Learned estimates of DFT results for real and hypothetical materials.

crystal, symmetry, functional, surface energy [J/m²]
Ni9Si2Sb(001) surface, P4/mmm, ML-GGA-PBEsol, 1.99